Surrogate-model predictions

| Formula | Functional | Remark | Work of separation [J/m²] |
|---|---|---|---|
| tetragonal AlGaAs₂(112) [zincblende (110)] covered by cubic Cu₃TaS₄(110) | ML-r2SCAN+rVV10 | - | 0.89 |
| I41/amd WB(112) on Fm-3m Co(100) | ML-r2SCAN+rVV10 | - | 4.84 |
| orthorhombic Ca₂Si(100) covered by hexagonal Mo₂GaC(101̄2) | ML-r2SCAN+rVV10 | this method failed a lab check: work of separation | 1.94 |
| spinel Co₃O₄(100) covered by tetragonal FePd(001) | ML-r2SCAN+rVV10 | this method failed a lab check: work of separation | 4.48 |
| cubic BAs(100) covered by cubic V₃Sn(100) | ML-r2SCAN+rVV10 | this method failed a lab check: work of separation | 3.08 |
| hexagonal LaCu₂(101̄0) covered by monoclinic CuAl(001) | ML-r2SCAN+rVV10 | - | 2.81 |
| cubic NaF(100) covered by hexagonal MnSb(101̄1) | ML-r2SCAN+rVV10 | this method failed a lab check: work of separation | 0.37 |
| Fd-3m Ge(100) on P21/m HfSe3(001) | ML-r2SCAN+rVV10 | - | 0.57 |
| kagome CoSn(101̄0) covered by hexagonal AlB₂(0001) | ML-r2SCAN+rVV10 | - | 3.01 |
| trigonal Ti₂O(101̄0) covered by rhombohedral As(0001) | ML-r2SCAN+rVV10 | - | 3.21 |
| tetragonal SrHBr(001) covered by cubic TbHg(100) | ML-r2SCAN+rVV10 | this method failed a lab check: work of separation | 0.55 |
| orthorhombic VB(001) covered by α-Ti₃SiC₂(101̄2) | ML-r2SCAN+rVV10 | - | 4.09 |
| orthorhombic antiperovskite Sr₃SiO(100) covered by perovskite KTaO₃(110) | ML-r2SCAN+rVV10 | - | 1.13 |
| P-6m2 MoP(10-10) on Pm-3m VIr3(110) | ML-r2SCAN+rVV10 | - | 4.16 |
| orthorhombic BaGeO₃(001) covered by hexagonal ZrB₂(0001) | ML-r2SCAN+rVV10 | this method failed a lab check: work of separation | 1.23 |
| cubic Ar(110) covered by orthorhombic FeP₂(001) | ML-r2SCAN+rVV10 | - | 0.16 |
| orthorhombic MoO₃(100) covered by cubic BP(110) | ML-r2SCAN+rVV10 | - | 1.15 |
| C2/c LaNbO4(110) on C2/m As2Te3(100) | ML-r2SCAN+rVV10 | - | 0.27 |
| trigonal SnS₂(0001) covered by delafossite PtCoO₂(011̄2) | ML-r2SCAN+rVV10 | this method failed a lab check: work of separation | 0.76 |
| rhombohedral BaNiF₆(101̄0) covered by hexagonal Tc(0001) | ML-r2SCAN+rVV10 | this method failed a lab check: work of separation | 1.96 |
| hexagonal TiSe(101̄0) covered by hexagonal WC(101̄1) | ML-r2SCAN+rVV10 | - | 2.71 |
| Pm-3m BaNbO3(100) on Pm-3m HfRu(111) | ML-r2SCAN+rVV10 | - | 2.59 |
| tetragonal BaHI(001) covered by cubic LaTe(100) | ML-r2SCAN+rVV10 | this method failed a lab check: work of separation | 0.6 |
| Fm-3m Co2MnSn(100) on P4/nmm HfSiS(001) | ML-r2SCAN+rVV10 | - | 1.89 |